Ti3Ca3Sb2O6 in I4/m, No. 87 by ML-r2SCAN+rVV10 → volume per atom 16.0 Å3/atom